1. Ca₂Au₃Zn₄Nb [#115]: ML-r2SCAN spectral width of the hyperbolic regime 0.000 eV
2. GaNiAu [Cmcm]: ML-r2SCAN ε_2 at 0.5 eV excluding the intraband (Drude) term 52